Surrogate-model predictions

Pnma LaLuO3(001) on F-43m LiZnN(110); estimated r2SCAN+rVV10; work of separation: 1.93 J/m²
silver(100)/titanium disilicide (021) (Cmcm); estimated r2SCAN+rVV10; work of separation: 2.04 J/m²
AuSn(0001)/tungsten diboride (0001); estimated r2SCAN+rVV10; work of separation: 3.03 J/m²
Fm-3m Co2FeAl(111) on Pnma SrGd2O4(001); estimated r2SCAN+rVV10 (remark: this method failed a lab check: work of separation); work of separation: 1.51 J/m²
hafnium(101̄1)/terbium(0001); estimated r2SCAN+rVV10; work of separation: 2.87 J/m²
Pt₆Si₅(001)/molybdenum trioxide (100); estimated r2SCAN+rVV10 (remark: this method failed a lab check: work of separation); work of separation: 1.1 J/m²
aluminum(110)/yttrium phosphate (110); estimated r2SCAN+rVV10 (remark: this method failed a lab check: work of separation); work of separation: 0.76 J/m²
Nb₄N₅(001)/dimolybdenum carbide (111); estimated r2SCAN+rVV10; work of separation: 3.65 J/m²